Neural-network predictions (not calculations)

crystal; space group; system; method; remark; result
barium tungsten selenide (BaWSe₄); I4₁/a; -; ML-r2SCAN; -; optical dielectric constant calculated with r2SCAN 6.93
calcium ruthenium aluminum hydride (CaRuAlH₆); F4̄3m; -; ML-HSE06; -; estimated VBM–CBM gap 0.00 eV
β-AlGa₀.₇₅In₀.₂₅O₃–β-Al₁.₂₅In₀.₅Ga₀.₂₅O₃ heterointerface on a (001) β-Al₀.₂₅In₀.₂₅Ga₁.₅O₃ substrate; -; -; an ML model of a dielectric-dependent hybrid + SOC; this method failed a lab check; VBO (β-AlIn₀.₂₅Ga₀.₇₅O₃ − β-Al₁.₂₅In₀.₅Ga₀.₂₅O₃) 0.02 eV
cubic LaMg(111)/cubic HfO₂(110) interface, fit 3; -; -; ML-r2SCAN+rVV10; this method failed a lab check; interfacial work of separation 1.88 J/m²
La₄CBi₂; I4/mmm; -; ML-r2SCAN+rVV10, from the Fermi surface; -; ⟨ħω_p⟩ 2.94 eV
Cs-Co-Sn compound CsCoSn₄; P1; (010)-oriented surface; ML-r2SCAN; -; electron work function 2.96 eV
CsHf₄O₇N; P4₂/m; -; ML-HSE06; -; estimated VBM–CBM gap 4.97 eV
amorphous Si-La-O (cation ratio Si:La = 74:26); -; -; an ML model of a learned potential; -; mass density (ρ) 3.32 g/cm3
magnesium zinc bismuth antimonide (MgZn₂Bi₂Sb); P1; -; ML-rev-vdW-DF2; -; heat of formation 0.00 eV atom⁻¹
Zr-Mn-Ga-Pt compound Zr₅Mn₂Ga₂Pt; P1̄; (101)-oriented surface; ML-r2SCAN+rVV10; -; specific surface energy 1.97 J/m²
V₃Rh/6H-SiC(0001) interface; -; -; ML-r2SCAN with HSE06 band edges; this method failed a lab check; electron injection barrier 0.85 eV
amorphous (B₀.₄₈Al₀.₃₂Y₀.₂)₂O₃; -; -; ML-r2SCAN+rVV10; a learned potential made the glass; mass density (ρ) 3.19 g/cm3
zinc (Zn); Fm3̄m; dilute limit of S doping; ML-r2SCAN; -; solution energy relative to the elemental solute 0.71 eV
CaAl2Si2O8; P21/c; at 300 K; ML-r2SCAN; -; phonon thermal conductivity of the isotopically pure crystal 5.1 W/mK
strontium lead mercury fluoride (SrPbHg₂F₈); I4̄m2; -; ML-r2SCAN; -; hole effective mass mp* 3.2 m0
β-Ga₂O₃–β-Ga₀.₇₅Al₁.₂₅O₃ heterointerface on a (2̄01) β-Ga₂O₃ substrate; -; -; an ML model of a dielectric-dependent hybrid + SOC; this method failed a lab check; VBO (β-Ga₂O₃ − β-Al₁.₂₅Ga₀.₇₅O₃) 0.27 eV
brownmillerite-type Ca₂Al₂O₅(010)/cubic Bi₄Si₃O₁₂(110) heterostructure; -; -; ML-r2SCAN+rVV10 with HSE06 band edges; -; VBO (Ca₂Al₂O₅ − Bi₄Si₃O₁₂) 0.42 eV
lithium strontium gallium sulfide (LiSr₂GaS₄); P2₁/m; (001)-oriented surface, from the bulk band edges; ML-r2SCAN+rVV10; -; IP 4.43 eV
calcium lead sulfide (CaPb₂S₃); Immm; -; ML-r2SCAN+rVV10; -; electron effective mass m* 0.28 m0
KNiScCl6; P-31c; -; ML-r2SCAN+rVV10; -; electron effective mass m* 28 m0
hexagonal NiAs(101̄0)/rhombohedral BiFeO₃(112̄0) interface; -; -; ML-r2SCAN+rVV10; this method failed a lab check; interfacial work of separation 1.04 J/m²
In0.5625Al0.4375As/In0.1875Ga0.8125P0.8125Sb0.1875 on GaAs(001); -; -; ML-HSE06 + SOC; this method failed a lab check; CBO (In₀.₁₈₇₅Ga₀.₈₁₂₅P₀.₈₁₂₅Sb₀.₁₈₇₅ − In₀.₅₆₂₅Al₀.₄₃₇₅As) 0.27 eV
CsRbNaCdF6; Fm-3m; -; ML-r2SCAN; -; estimated VBM–CBM gap 0.00 eV
KBaBi2MnFe3O10; Imm2; (010) surface; ML-r2SCAN; -; IP 4.37 eV
InAs–GaSb₀.₅As₀.₅ heterointerface on a (001) GaAs substrate; -; -; ML-HSE06 + SOC; this method failed a lab check; VBO (InAs − GaAs₀.₅Sb₀.₅) -0.27 eV
La₃TiGa₃P₂W; Cmcm; -; ML-rev-vdW-DF2; -; estimated VBM–CBM gap 0.00 eV
C₁₂H₈ClN₃OS; P1̄; -; ML-HSE06; -; estimated VBM–CBM gap 3.36 eV
Si(SeO₃)₂; P2₁/c; -; ML-r2SCAN; -; hole effective mass mp* 4.0 m0
gadolinium titanium tantalate (GdTiTaO₆); P2₁/c; -; ML-r2SCAN; -; shear modulus of elasticity 77 GPa
Zr-Co-Pd-Bi compound Zr₂CoPdBi₂; I4̄2d; -; ML-r2SCAN; -; estimated VBM–CBM gap 0.00 eV
amorphous Si-Ta-O (cation ratio Si:Ta = 58:42); -; -; ML-r2SCAN; a learned potential made the glass; estimated energy gap including band tails 4.05 eV
Ca₄NTe₂; I4/mmm; nitrogen vacancy diffusion, path: the easiest; ML-r2SCAN on a learned potential's paths; -; E_mig 2.01 eV